Approximate values: calculated results with some random noise added.

The segregation energy per defect that approximate r2SCAN (VASP, on a learned potential's structure, coarse mesh) assigns to a Σ7 (123) boundary in iridium with chlorine replacing the host atom at its smallest-volume site is -2.01 eV.
We report the approximate r2SCAN meta-GGA segregation energy per defect for the Mo Σ13(510) GB + C_i (site 1) as about -2.0 eV.
Approximate r2SCAN (Ansatz, on a learned potential's structure, mesh ang: 11.9) segregation energy per defect for the Rh Σ13(134) GB + S_i (site 3): about -3.38 eV.
The short answer is that the approximate r2SCAN meta-GGA segregation energy per defect for a Σ = 5 (210) grain boundary in rhodium with a substitutional Cl solute occupying the roomy site is -1.98 eV.
Within approximate r2SCAN (VASP, on a learned potential's structure, coarse mesh), the segregation energy per defect for a Σ9(114) grain boundary in W, second form, with Si for its roomy atom comes to -0.03 eV.
Next is a Σ27(115) grain boundary in Ir (structure 2) with H substituted at the tight site, where approximate r2SCAN (Ansatz, on a learned potential's structure, mesh ang: 32, spin orbit: True) puts the segregation energy per defect at -0.70 eV.
Approximate r2SCAN meta-GGA predicts the segregation energy per defect for a Σ = 7 (123) boundary in Rh with O inserted into interstice 2 to be -1.2 eV.
In this work, the segregation energy per defect for Ir Σ27(115) with B_i at site 1, S_Ir at the loose GB site and Si_Ir at the tight GB site at the approximate r2SCAN meta-GGA level is about -1.5 eV.
For the segregation energy per defect for the Ru grain boundary on (10-11) with interstitial hole 1 occupied by O, the approximate r2SCAN (VASP, on a learned potential's structure, cutoff ev: 450, mesh ang: 32, semicore: True) value is about -1.57 eV.
Modelling the Rh Σ19(116) GB with interstitial H (site 1) and S (site 3) plus substitutional H (expanded site) and P (compressed site) with approximate r2SCAN (Ansatz, on a learned potential's structure, mesh ang: 32), one finds that the segregation energy per defect is -0.82 eV.
Question: For a Σ19(331) grain boundary in rhodium with interstitial sulfur at site 1 and oxygen replacing the host atom at the spacious site, what is the segregation energy per defect in approximate r2SCAN (VASP, on a learned potential's structure, cutoff ev: 450, mesh ang: 32, semicore: True)? Answer: about -0.98 eV.
The segregation energy per defect that approximate r2SCAN (Ansatz, on a learned potential's structure, coarse mesh, spin orbit: True) assigns to the W Σ9(114) GB (model 2) with one interstitial Cl atom at position 2 and one substitutional Cl atom at the large-volume site is -2.94 eV.
If approximate r2SCAN meta-GGA is used for the Σ3(112) grain boundary of iridium with solute P in interstice 1, the resulting segregation energy per defect is -1.3 eV.
In this work, the segregation energy per defect for the Rh Σ9(221) GB with interstitial O at site 1 at the approximate r2SCAN meta-GGA level is -1.50 eV.
For the segregation energy per defect for the Ru grain boundary on (20-23) with interstitial hole 3 occupied by C, the approximate r2SCAN (Ansatz, on a learned potential's structure, mesh ang: 32) value is about -0.53 eV.
The approximate r2SCAN meta-GGA data give the segregation energy per defect for the Mo Σ5(310) grain boundary co-doped with one C atom in void 1 and one Cl atom in place of Mo at the roomy site as -2.2 eV.
The approximate r2SCAN meta-GGA data give the segregation energy per defect for the Σ13(320) boundary of Mo with S segregated to both interstitial position 3 and the compact substitutional site as about -1.96 eV.
